Surrogate-model predictions

{"formula": "cubic CaF2", "case": "Ta at a Ca site beside a Li_Ca substitution", "xc": "ML-estimated HSE06", "remark": "shallow levels aren't counted", "position of the -1/-2 level above the VBM [eV]": 8.76}
{"formula": "zinc-blende ZnS", "sg": "F-43m", "case": "Zn vacancy beside a N atom occupying a S site", "xc": "surrogate HSE06", "remark": "shallow levels aren't counted", "(-1/-2) level measured from the valence band maximum [eV]": 1.53}
{"formula": "crystalline InGaZnO4, with Ga and Zn ordered in rows", "case": "complex of Be substituting for In and Sc substituting for In", "xc": "ML-HSE06", "remark": "shallow levels aren't counted", "energy of the +2/+1 transition above the valence band top [eV]": 0.02}
{"formula": "wurtzite GaN", "case": "interstitial C atom directly beside the Si-on-Ga substitution", "xc": "ML-estimated HSE06", "fixed-charge binding energy (q = 0) [eV]": 1.05}
{"formula": "α-Al2O3", "sg": "R-3c", "case": "Be_Al-In_Al complex", "xc": "ML-predicted HSE06", "binding energy (positive if they attract) (Fermi level at the valence band's top) [eV]": 0.04}
{"formula": "HfO2", "sg": "P21/c", "case": "interstitial Cr atom [+2], monoclinic", "xc": "surrogate r2SCAN", "migration enthalpy [eV]": 2.89}
{"formula": "La2O3", "sg": "P-3m1", "case": "mobile interstitial Nb carrying total charge +2, hexagonal", "xc": "surrogate r2SCAN", "migration energy [eV]": 1.78}
{"formula": "rhombohedral perovskite LaAlO3", "case": "Hf_La-Li_Al pair", "xc": "estimated HSE06", "remark": "shallow levels aren't counted", "+1/0 ionization level above the VBM [eV]": 0.79}
{"formula": "monoclinic ZrO2", "case": "nearest-neighbor pair of interstitial Fe and a Sr_Zr substitution", "xc": "estimated HSE06", "energy gain upon Sr_Zr(-2) + Fe_i(+2) → Sr_Zr–Fe_i(0) [eV]": 1.24}
{"formula": "4H-SiC", "case": "nearest-neighbor pair of an Y atom occupying a Si site and Ti on the Si site", "xc": "ML-predicted HSE06", "binding energy (positive if they attract) (Fermi level at the valence band's top) [eV]": 0.16}
{"formula": "Hf0.5Zr0.5O2 in hafnia's polar orthorhombic form, with Hf and Zr in alternate (001) planes", "case": "P-on-Zr substitution as a nearest neighbour of Sr substituting for Hf", "xc": "surrogate HSE06", "binding energy in the neutral charge state [eV]": 4.38}
{"formula": "rutile SnO2", "case": "nearest-neighbour configuration of one Mg atom in place of a host Sn atom and B substituting for Sn", "xc": "ML-estimated HSE06", "fixed-charge binding energy for B_Sn(-1) + Mg_Sn(-2) → B_Sn–Mg_Sn(-3) [eV]": -0.44}
{"formula": "cubic Y2O3", "sg": "Ia-3", "case": "complex of C at a site normally held by O and a single K atom replacing Y at nearest-neighbour separation", "xc": "surrogate HSE06", "binding energy (positive if they attract) (C_O(+2) + K_Y(-2) → C_O–K_Y(0)) [eV]": 1.99}
{"formula": "rutile GeO2", "case": "nearest-neighbor pair of sodium at a germanium site and boron at a germanium site", "xc": "estimated HSE06", "binding energy of the complex formed via B_Ge(-1) + Na_Ge(0) → B_Ge–Na_Ge(-1) [eV]": 1.34}
{"formula": "α-quartz SiO2", "case": "Ga occupying one Si site directly beside one As atom in place of a host O atom", "xc": "ML-HSE06", "remark": "shallow levels aren't counted", "0/-1 thermodynamic level (from VBM) [eV]": 4.19}
{"formula": "indium phosphide", "case": "defect pair of vanadium in an interstitial position and P-site Se", "xc": "estimated HSE06", "remark": "shallow levels aren't counted", "transition level above valence band (+3/+2) [eV]": 0.29}
{"formula": "cubic ZnSe", "case": "one Zn atom in place of a host Se atom paired with substitutional Lu on the Zn site at nearest-neighbour distance", "xc": "surrogate HSE06", "binding energy, neutral complex from neutral partners [eV]": 1.01}
{"formula": "diamond cubic Si", "sg": "Fd-3m", "case": "Pd on Si's site next to interstitial F", "xc": "surrogate HSE06", "remark": "shallow levels aren't counted", "transition level below conduction band (+1/0) [eV]": 0.52}
{"formula": "2H-WSe2", "sg": "P63/mmc", "case": "substitutional Si on the W site immediately neighbouring a single Cd atom replacing W", "xc": "estimated HSE06", "energy released by the reaction Cd_W(0) + Si_W(0) → Cd_W–Si_W(0) [eV]": 0.61}
{"formula": "wurtzite AlN", "case": "substitutional O on the N site adjacent to the Cd-on-Al substitution", "xc": "ML-predicted HSE06", "defect-pair binding energy for Cd_Al(0) + O_N(+1) → Cd_Al–O_N(+1) [eV]": 0.51}
{"formula": "wurtzite ZnO", "case": "P_Zn-V_O complex", "xc": "surrogate HSE06", "binding energy evaluated at the conduction band's bottom [eV]": 0.21}
{"formula": "β-Si3N4", "sg": "P63/m", "case": "Na_Si-Te_N pair", "xc": "ML-predicted HSE06", "binding energy when E_F lies at mid-gap [eV]": 2.85}
{"formula": "zinc-blende CdTe", "case": "extra H atom between lattice sites in the first coordination shell of the Ca_Cd substitutional defect", "xc": "ML-HSE06", "remark": "shallow levels aren't counted", "ε(+1/-1) − E_V [eV]": 1.38}
{"formula": "wurtzite BeO", "case": "vacancy left by a missing O atom paired with one Nb atom in place of a host Be atom at nearest-neighbour distance", "xc": "ML-estimated HSE06", "remark": "shallow levels aren't counted", "+5/+4 transition level relative to the CBM (downward) [eV]": 8.28}
{"formula": "bixbyite In2O3", "sg": "Ia-3", "case": "nearest-neighbor pair of N at an O site and Ca in place of one In atom", "xc": "ML-HSE06", "binding energy (positive if they attract) (Ca_In(-1) + N_O(0) → Ca_In–N_O(-1)) [eV]": -0.11}
{"formula": "hexagonal BN", "case": "interstitial Ni beside a Se atom occupying a N site", "xc": "ML-estimated HSE06", "binding energy (positive if they attract) (between neutral defects) [eV]": 1.74}
{"formula": "β-Ga2O3", "case": "Al_Ga-I_O pair", "xc": "estimated HSE06", "remark": "shallow levels aren't counted", "transition level above valence band (+2/+1) [eV]": 0.6}
{"formula": "zinc-blende GaSb", "sg": "F-43m", "case": "Si substituting for Ga beside an As atom occupying a Sb site", "xc": "estimated HSE06", "binding energy associated with As_Sb(0) + Si_Ga(+1) → As_Sb–Si_Ga(+1) [eV]": -0.04}
{"formula": "zinc-blende GaAs", "sg": "F-43m", "case": "1NN complex of one C atom in an interstitial position with substitutional Sb on the Ga site", "xc": "ML-predicted HSE06", "binding energy (positive if they attract) (Fermi level at the conduction band's bottom) [eV]": 1.18}
{"formula": "diamond", "case": "beryllium atom at an interstitial site next to an extra, interstitial hydrogen atom", "xc": "ML-estimated HSE06", "reaction energy gain for Be_i(0) + H_i(-1) → Be_i–H_i(-1) [eV]": 1.26}
{"formula": "Si2N2O", "sg": "Cmc21", "case": "one Sr atom in place of a host Si atom immediately neighbouring a single Li interstitial", "xc": "ML-predicted HSE06", "Fermi-level-dependent binding energy at the conduction band's bottom [eV]": -0.26}